Surrogate-model predictions

| compound | functional | remark | result |
|---|---|---|---|
| rhombohedral LaAlO₃(10-11) covered by NbPd₃(112) | surrogate r2SCAN+rVV10 | this method failed a lab check: work of separation | work of separation (WoS) 1.7 J m⁻² |
| Fm-3m Cs2PtCl6(100) on R-3m ScAlCO(01-12) | surrogate r2SCAN+rVV10 | - | work of separation (WoS) 0.3 J m⁻² |
| Mo₅Ge₃(101) covered by Ta₂N(10-10) | surrogate r2SCAN+rVV10 | - | work of separation (WoS) 4.5 J m⁻² |
| CaO(100) covered by KH(110) | surrogate r2SCAN+rVV10 | - | work of separation (WoS) 0.4 J m⁻² |
| R-3m Ti5Al2C3(0001) on Fm-3m NaCl(100) | surrogate r2SCAN+rVV10 | this method failed a lab check: work of separation | work of separation (WoS) 0.6 J m⁻² |
| RbAgO(110) covered by Ag₃Sn(001) | surrogate r2SCAN+rVV10 | this method failed a lab check: work of separation | work of separation (WoS) 0.5 J m⁻² |
| ZnGa₂O₄(100) covered by TiB₂(10-12) | surrogate r2SCAN+rVV10 | this method failed a lab check: work of separation | work of separation (WoS) 3.8 J m⁻² |
| PbBr₂(001) covered by Ti₂AlC(0001) | surrogate r2SCAN+rVV10 | this method failed a lab check: work of separation | work of separation (WoS) 2.2 J m⁻² |
| LuRh₂(111) covered by NbIr₃(100) | surrogate r2SCAN+rVV10 | - | work of separation (WoS) 5.1 J m⁻² |
| Fm-3m Pt(100) on Pm-3m TmAu(110) | surrogate r2SCAN+rVV10 | - | work of separation (WoS) 4.6 J m⁻² |
| TaP(001) covered by Y₂C₃(110) | surrogate r2SCAN+rVV10 | - | work of separation (WoS) 3 J m⁻² |
| NdAlO₃(11-20) covered by Nb(110) | surrogate r2SCAN+rVV10 | this method failed a lab check: work of separation | work of separation (WoS) 2.2 J m⁻² |
| LaPb₃(100) covered by MnPt(110) | surrogate r2SCAN+rVV10 | - | work of separation (WoS) 2.2 J m⁻² |
| Mg₄Nb₂O₉(0001) covered by TmTl(110) | surrogate r2SCAN+rVV10 | this method failed a lab check: work of separation | work of separation (WoS) 1.4 J m⁻² |
| Nb(110) on BeAl2O4(101) (olivine structure) | surrogate r2SCAN+rVV10 | this method failed a lab check: a work of adhesion's change between two substrates | interfacial cleavage energy 2.1 J m⁻² |
| Mo₃Ge(100) covered by Ta₂Si(101) | surrogate r2SCAN+rVV10 | - | work of separation (WoS) 4.9 J m⁻² |
| RuSb₂(110) covered by MgPd(110) | surrogate r2SCAN+rVV10 | this method failed a lab check: work of separation | work of separation (WoS) 1.9 J m⁻² |
| 1T'-MoTe₂(001) covered by Ir(111) | surrogate r2SCAN+rVV10 | - | work of separation (WoS) 1.6 J m⁻² |
| PbF₂(110) covered by IrGe₄(10-11) | surrogate r2SCAN+rVV10 | this method failed a lab check: work of separation | work of separation (WoS) 0.4 J m⁻² |
| CaTi₂O₄(001) covered by Ta₅Ge₃(110) | surrogate r2SCAN+rVV10 | - | work of separation (WoS) 2.7 J m⁻² |
| CuGaS₂(101) covered by Re(10-10) | surrogate r2SCAN+rVV10 | this method failed a lab check: work of separation | work of separation (WoS) 2.1 J m⁻² |
| Ta(110) on YF3(010) (β-YF3 structure) | surrogate r2SCAN+rVV10 | this method failed a lab check: a work of adhesion's change between two substrates | interfacial cleavage energy 0.7 J m⁻² |
| BaO₂(001) covered by Cu₂CdSnS₄(001) | surrogate r2SCAN+rVV10 | - | work of separation (WoS) 0.5 J m⁻² |
| PmPo(100) covered by Pd₄Se(001) | surrogate r2SCAN+rVV10 | - | work of separation (WoS) 2.5 J m⁻² |